# Surrogate-model predictions for possibly hypothetical materials

compound, space group, functional, remark, predicted VBM–CBM gap [eV]
Ag2SnGeBr6, R3, ML-hybrid DFT (HSE06), -, 3.07
Ba3As2P4O16, "C2/c, No. 15", ML-hybrid DFT (HSE06), -, 6.26
Y6Sb2PTe3, "C2/m, No. 12", ML-hybrid DFT (HSE06), -, 0.00
Li2SeO3, "P-1, No. 2", ML-hybrid DFT (HSE06), -, 5.71
HoP2, Fd-3m, ML-hybrid DFT (HSE06), 4f levels left out, 0.00
NaTaS3, "Pnma, No. 62", ML-hybrid DFT (HSE06), -, 1.39
Ra3Ti2O7, "Fmm2, No. 42", an ML model of an optimally tuned hybrid with spin-orbit coupling, -, 4.25
LiCrB2O4F2, R3m, ML-hybrid DFT (HSE06), -, 5.21
Lu3TaO7, C2221, ML-GW (G₀W₀@r2SCAN), -, 5.59
SrYCuS3, "P21/m, No. 11", ML-hybrid DFT (HSE06), -, 1.68
Sr2ZrSi4O12, "P4/nbm, No. 125", ML-hybrid DFT (HSE06), -, 6.42
Na3Sc2NbO6, C2/m, ML-hybrid DFT (HSE06), -, 1.49